Surrogate-model predictions

## cubic PdCu₃(111) grown on tetragonal Ta₂Si(112)
ML-estimated r2SCAN+rVV10 results
work of separation: 3.92 J/m²

## Immm Li2PdO2(001) on I-42d ZnSnAs2(100)
ML-estimated r2SCAN+rVV10 results
work of separation: 0.64 J/m²